Recall: the ML-estimated longitudinal sound speed of Sc6Ni0.96Pd0.04Se2 is 5.2 km/s.

The ML-estimated Debye temperature of ErGaMg2 is 320 kelvins.